Predictions of a model fitted to DFT (not calculations).

- amorphous Y0.9Ga0.1O1.5 deposited on GaN: ML-r²SCAN with hybrid band edges (remark: a learned potential made the glass; this method failed a lab check) electron barrier 1.3 eV
- amorphous Ta0.7Hf0.3O2.35 on 4H-SiC: ML-r²SCAN with hybrid band edges (remark: a learned potential made the glass; this method failed a lab check) electron barrier 0.4 eV
- amorphous HfSrO3 deposited on 4H-SiC: ML-r²SCAN with hybrid band edges (remark: a learned potential made the glass; this method failed a lab check) electron barrier 0.2 eV
- amorphous MgSiO3 deposited on monolayer WS2: ML-r²SCAN with hybrid band edges (remark: a learned potential made the glass; this method failed a lab check) electron barrier 2.6 eV
- amorphous Nd0.7Ga0.3O1.29N0.14 deposited on GaAs: ML-r²SCAN with hybrid band edges (remark: a learned potential made the glass; this method failed a lab check; 4f levels left out) electron barrier 1.5 eV
- amorphous Ti0.8Ho0.2O1.9 deposited on 4H-SiC: ML-r²SCAN with hybrid band edges (remark: a learned potential made the glass; this method failed a lab check; 4f levels left out) electron barrier -0.4 eV
- amorphous La0.9Ga0.1O1.5 deposited on GaSb: ML-r²SCAN with hybrid band edges (remark: a learned potential made the glass; this method failed a lab check) electron barrier 2.3 eV
- amorphous Ga0.8Ta0.2Al1.6 deposited on GaN: ML-r²SCAN with hybrid band edges (remark: a learned potential made the glass; this method failed a lab check) electron barrier 0.8 eV
- amorphous Sc2O3 deposited on Ga2AsP: ML-r²SCAN with hybrid band edges (remark: a learned potential made the glass; this method failed a lab check) electron barrier 1.5 eV
- amorphous Si0.7Ge0.3O2 deposited on InGaAs2: ML-r²SCAN with hybrid band edges (remark: a learned potential made the glass; this method failed a lab check) electron barrier 3.6 eV
- amorphous P0.6Al0.4O0.91N0.39 deposited on 4H-SiC: ML-r²SCAN with hybrid band edges (remark: a learned potential made the glass; this method failed a lab check) electron barrier 2.5 eV
- amorphous Y0.9Al0.1O1.5 deposited on monolayer WSe2: ML-r²SCAN with hybrid band edges (remark: a learned potential made the glass; this method failed a lab check) electron barrier 2.7 eV
- amorphous Er0.9Mg0.1O1.05N0.26 deposited on GaN: ML-r²SCAN with hybrid band edges (remark: a learned potential made the glass; this method failed a lab check; 4f levels left out) electron barrier 1.0 eV
- amorphous P0.9Sm0.1O2.4 on Ge: ML-r²SCAN with hybrid band edges, after melting in r²SCAN (remark: this method failed a lab check; 4f levels left out) electron barrier 4.7 eV
- amorphous Nb0.7Ge0.3O2.35 on GaN: ML-r²SCAN with hybrid band edges (remark: a learned potential made the glass; this method failed a lab check) electron barrier 1.0 eV
- amorphous Ti0.6Zr0.4O2 deposited on SiGe3: ML-r²SCAN with hybrid band edges (remark: a learned potential made the glass; this method failed a lab check) electron barrier 1.0 eV